Estimates from a network trained on simulations

At the ML-r²SCAN level, C2MgSi3Zr9 [No. 86] shows an interband ε2 (1.25 eV) of 23.4.

At the ML-r²SCAN level, ZnInGa3 [P21/m] shows an interband ε2 (1.25 eV) of 71.

At the ML-r²SCAN level, Al4CaGa2 [No. 65] shows an interband ε2 (1.25 eV) of 36.0.

According to ML-r²SCAN, Ba2Ga5IrMg12Mo [No. 123] has an interband ε2 (1.25 eV) of 26.2.

According to ML-r²SCAN, FeIr2Sr [No. 225] has an interband ε2 (1.25 eV) of 34.2.

According to ML-r²SCAN, SrGaIrO5 [C2/c] has an interband ε2 (1.25 eV) of 4.91.

At the ML-r²SCAN level, AlCa9Ge6Nb2 [No. 13] shows an interband ε2 (1.25 eV) of 15.5.

According to ML-r²SCAN, CuSnW2 [No. 216] has an interband ε2 (1.25 eV) of 21.9.

At the ML-r²SCAN level, Dy9OSb5Zn7 [No. 85] shows an interband ε2 (1.25 eV) of 18.4.

At the ML-r2SCAN+rVV10 level, AsS3Te4Y8 [No. 166] shows an interband ε2 (1.25 eV) of 11.7.

At the ML-r²SCAN level, Cu3TaO4 [I-42m] shows an interband ε2 (1.25 eV) of 1.73.

According to ML-r²SCAN, CuIr3Sr2Zn4 [No. 115] has an interband ε2 (1.25 eV) of 29.9.